# Values estimated by a neural network for real and hypothetical materials (not first-principles results)

compound  space group  system  method  remark  result
NbSnScO6  #61  (100) slab, from the bulk band edges  ML-HSE06  -  ionization potential 8.71 eV
Cs2Na4Ge3BiP3  Pc  -  ML-HSE06  -  electronic permittivity 6.96
non-crystalline InGeSbSe (atomic ratio In:Ge:Sb:Se = 8:14:30:48)  -  -  ML-r2SCAN  a learned potential made the glass  static dielectric constant 27.6
BeSiAs2  #33  -  ML-HSE06  -  electronic permittivity 9.5
In0.8125Ga0.1875As/In0.5Al0.5As on Ge(001)  -  -  ML-HSE06 + spin-orbit coupling  this method failed a lab check  electron barrier from the first layer into the second 0.68 eV
Fm-3m BaO(100) on Pnma Ca2Sn(100)  -  -  ML-r2SCAN+rVV10 with HSE06 band edges  -  valence offset (film less substrate) -3.40 eV
amorphous As4P5Se91  -  -  ML-r2SCAN with HSE06's shift  a learned potential made the glass; this method failed a lab check  estimated Tauc gap 1.48 eV
FeSm3O8  Cmmm  (010) surface  ML-r2SCAN+rVV10  4f levels left out  ionization potential 5.80 eV
Ni2Pd2Ce  #11  (100) slab  ML-RPBE  -  adsorption energy of CO by RPBE -1.39 eV
face-centered cubic Ba  -  La as a dilute alloying solute  ML-r2SCAN  -  heat of solution from its element 0.62 eV
Pd4In3Si  P4/mmm  -  ML-r2SCAN  -  formation energy -0.49 eV per atom
W16Tm3O23  #65  (010) slab  ML-RPBE  -  adsorption energy of CO by RPBE -1.07 eV
In3Ag2IrY3  #189  -  ML-r2SCAN  -  bulk modulus 87 GPa
NaLi2B3C3  Pnma  -  ML-r2SCAN  -  formation energy -0.23 eV per atom
CdZn11Ti24O60  Imm2  -  ML-r2SCAN  without LO-TO splitting  highest zone-center phonon frequency 813 cm⁻¹
InP18Ir3S2  #162  -  ML-r2SCAN  -  estimated band gap 0.33 eV
Ga2Ag2Se3S  #5  point defect F(S), in the growth that favours it most  ML-r2SCAN with HSE06 band edges  further charges may be stable  formation energy with Fermi level in mid gap 1.20 eV
amorphous Nb45Sr39K16 oxynitride with 8% N  -  -  ML-r2SCAN+rVV10  a learned potential made the glass  Young's modulus 52.5 GPa
SiCl4  P1  -  ML-r2SCAN+rVV10  -  static dielectric constant 3.62
amorphous Si79Sr21 oxide  -  -  ML-r2SCAN with HSE06's shift  a learned potential made the glass; this method failed a lab check  estimated Tauc gap 6.55 eV
BeHgSe2  #31  Be_Hg + Hg_Be antisite pair, charge: 0  ML-r2SCAN+rVV10  -  energy to exchange two nearby atoms 0.08 eV
InCsSb4  #5  neutral point defect V(In), In-rich  ML-r2SCAN  -  formation energy 2.00 eV
Zn4P6ON12  #217  point defect C(O)  ML-r2SCAN with HSE06 band edges  further charges may be stable  transition level above valence band (+1/0) 0.76 eV
TaB2 on GaSb(110)  -  -  ML-r2SCAN  -  interface energy 1.30 J/m²